# Machine-learning estimates for real and hypothetical materials

Calculations on Ra2LaInAs (P4/mmm, tetragonal) with ML-r2SCAN+rVV10 yield a lowest plasma frequency of 1.35 eV.

Calculations on Lu<sub>2</sub>N<sub>6</sub>Na<sub>6</sub>U (P-31m) with ML-r2SCAN meta-GGA yield an electron mass (along c) of 11.6 m_e.

With ML-r2SCAN+rVV10 shifted to the HSE06 gap, we obtain for FrS<sub>4</sub>Sb<sub>2</sub>Tl (C2) an efficiency of an ideal solar cell 0.5 μm thick by direct absorption of 11.8 %.

With ML-r2SCAN meta-GGA, we obtain for BaO<sub>6</sub>TiY<sub>2</sub> (R-3) a bulk over shear modulus of 2.07.